Estimates, from a fitted model

For each compound: ML-estimated coefficient of thermal conductivity [W/(m K)]; ML-estimated volume per atom [Å³/atom]; ML-estimated formation enthalpy [eV/atom]; ML-estimated Debye temperature [K]; ML-estimated melting point [K]
BaI1.8Br0.2, 0.65 41.1 -2.17 140 1002
CuCo0.31Sn1.69S4, 1.15 20.3 -0.51 280 1052
Ni0.25Mg0.75SiN2Yb0.02O0.03, 11.8 10.96 -1.26 790 2033
CaZnCd2SiP4, 1.74 20.9 -0.52 320 1351
Li2GeS3, 4.23 20.2 -1.04 340 1013
Cs3VSe4, 0.61 38.6 -1.22 120 1031
Mg9AlAgHg3Te14, 0.93 31.7 -0.74 170 1156
KMnAl, 5.6 27.1 -0.02 240 956
Cr0.75Co0.25FeSb, 3.51 15.76 -0.08 320 1306
VHTe2, 3.22 20.1 -0.38 210 963
K2Ag4O3, 1.20 19.82 -0.66 190 984
Tl2Cd3AsCl6, 0.426 27.7 -1.03 150 706
Re3Sb7, 5.6 21.9 0.02 290 1542
La0.11Ga0.89N, 10.0 12.37 -0.77 540 1998
Si2.4Ge0.6N3.71O0.22, 18.7 11.34 -1.16 830 2045
RbNaO, 1.65 18.82 -1.31 260 960